Estimates, from a fitted model

For each compound: ML-estimated energy gap [eV]; ML-estimated θ_D [K]
Pr2Ge2MnS6Se | 2.08, 265
La3ErNiSe7 | 0.84, 237
Cs2Sn3(AsS5)2 | 2.38, 188
Sc0.2La0.8As2 | 0.36, 284
NiB14N | 2.01, 1149
CoEu2WS6 | 0.91, 254
La4TeGe2S9 | 2.25, 271
BeSnAs2 | 1.20, 347